Neural-network predictions for known or invented materials

the Ni$_{2}$Ge/ZnTe (001) interface was studied in ML-DFT (r2SCAN), where its interfacial energy σ equals 1.2 J m⁻².